RbS2AtO8 [C2/m] was studied in ML-r2SCAN and HSE06, where its static dielectric constant equals 8.6.
RbAl3(SO4)2(OH)6 [R-3m] was studied in ML-r2SCAN meta-GGA, where its static dielectric constant equals 6.05.
Within ML-r2SCAN+rVV10, In3AlP4 [P-43m] is found to have a static dielectric constant of 11.6.
Within ML-PBE0, Rb4P2O7 [P6_3/mmc] is found to have a static dielectric constant of 6.53.
Within ML-r2SCAN and HSE06, Ba3GdRhO6 [R-3c] is found to have a static dielectric constant of 15.0.
Within ML-r2SCAN meta-GGA, Ca2SrSi2O7 [I-4m2] is found to have a static dielectric constant of 11.1.
Within ML-r2SCAN+U and HSE06, CuCoAlO4 [P4_1] is found to have a static dielectric constant of 9.7.
Within ML-r2SCAN and r2SCAN+rVV10, Hg3PSe4I [P6_3mc] is found to have a static dielectric constant of 15.7.
Within ML-r2SCAN and r2SCAN+rVV10, ZnCdTeS [R3m] is found to have a static dielectric constant of 10.0.
SrCu2F8 [I422] was studied in ML-r2SCAN meta-GGA, where its static dielectric constant equals 4.66.
Hf2Mn2Ga3Ir3Se15 [Fdd2] was studied in ML-r2SCAN and r2SCAN+rVV10, where its static dielectric constant equals 15.6.
SrTi4NbAs6O26 [I-4] was studied in ML-r2SCAN meta-GGA, where its static dielectric constant equals 17.9.